Neural-network predictions for possibly hypothetical materials

## Mg5Ru4Al (P4/mmm)
ML-r²SCAN results
longitudinal speed of sound: 5.60 km/s

## Sr₂As₂O₇ (C2/m)
ML-r²SCAN results
longitudinal speed of sound: 5.23 km/s

## K₃Rb₂La₅Te₆Se₄ (Pc)
ML-r²SCAN+rVV10 results
longitudinal speed of sound: 3.38 km/s

## DyRh₄ZrSi₂ (P4/mmm)
ML-r²SCAN results
longitudinal speed of sound: 5.29 km/s

## Ta₂Pd₆Pt (C2/m)
ML-r²SCAN results
longitudinal speed of sound: 4.75 km/s

## Y₂₀In₃Ag₁₇Au₄ (Immm)
ML-r²SCAN results
longitudinal speed of sound: 3.90 km/s

## LaRh₃ZnSi (P-6m2)
ML-r²SCAN results
longitudinal speed of sound: 5.30 km/s

## CaIr₃Si₇ (R-3)
ML-r²SCAN results
longitudinal speed of sound: 6.24 km/s

## InW₂B₄ (Immm)
ML-r²SCAN results
longitudinal speed of sound: 5.77 km/s

## Zr₃TiAs₄ (P3m1)
ML-r²SCAN results
longitudinal speed of sound: 5.83 km/s

## La₂ZrZn₆ (P6/mmm)
ML-r²SCAN results
longitudinal speed of sound: 4.22 km/s

## AlHf₃N₅ (R-3m)
ML-r²SCAN results
longitudinal speed of sound: 5.89 km/s